ML-r2SCAN+rVV10 predicts that hexagonal Co2CuSnGe in P-6m2, hexagonal has a shear modulus of 67 GPa.